Machine-learned estimates follow: all values approximate what the named method would give, and none is a calculation or measurement. Some random noise has been added.

For the dopant segregation energy for one B atom in an interstitial position at the interface of Si(001) with an overlayer of amorphous Sc0.8Y0.2O1.5 (remark: an idealized interface; a learned potential made the glass), the ML-r2SCAN value is about -0.68 eV.
When the nearest-neighbour configuration of the Br-on-Si substitution and Au substituting for Si in SiGe (F-43m) is treated with ML-HSE06, the pair binding energy (energy of the isolated neutral defects minus that of the neutral pair) is 1.51 eV.
For Ga substituting for Ge directly beside a single Ta interstitial in SiGe (F-43m), ML-HSE06 gives the complex binding energy (sum of the two neutral formation energies minus that of the neutral pair) as 1.81 eV.
The ML-r2SCAN value of the segregation energy (best interface site versus semiconductor bulk, negative values favour pile-up) for C49-TiSi2 (C49) on SiGe(001) with the Mo_i defect at the interface (remark: an idealized interface) is -2.5 eV.
If ML-HSE06 is used for a monovacancy with three Si and one Zn substituted in its first shell in germanium, the resulting total complex binding energy (summed formation energies of the neutral constituents minus that of the neutral cluster) is 1.3 eV.
Here the binding energy for one Cl atom in an interstitial position directly beside one Mn atom in place of a host In atom in zinc-blende InP (remark: all defects neutral) is given by ML-HSE06 as 0.8 eV.
If you need the neutral-pair binding energy (positive when the pair is more stable than its separate neutral parts) for interstitial Cu adjacent to substitutional As on the O site in HfZrO4 (Pc), ML-HSE06 gives 3.00 eV.
The ML-HSE06 prediction for the neutral-pair binding energy of the nearest-neighbour pair of a single Li interstitial and a single Ni interstitial in zinc-blende ZnSe is 0.9 eV.
For the segregation energy (final minus initial energy as the dopant leaves the semiconductor interior for the best interface site) for In on the Si sublattice at the SrGe/Si(110) interface (remark: an idealized interface), the ML-r2SCAN value is -1.5 eV.
ML-HSE06 overall cluster binding energy (all species neutral, positive when more stable than the fully separated parts) for a monovacancy with three In and one Al substituted in its first shell in Si: about 6.32 eV.
